# Machine-learning estimates

Compound & Space group & System & Method & Result \\
\hline
AlZnAs & F-43m & - & ML-r2SCAN & elastic shear modulus 24 GPa \\
CuMgNiF$_{6}$ & P4$_{2}$nm & - & ML-HSE06 & optical permittivity ε$_{opt}$ 2.3 \\
ML α-In$_{2}$Se$_{3}$ (octahedral indium down) on a hafnium (0001) electrode & - & - & ML-r2SCAN+rVV10 & work of separation without relaxation 6.1 J m⁻² \\
Ga2Te5 & P4/nnc & (101) surface, from the bulk band edges & ML-HSE06 & ionization energy 5.4 eV \\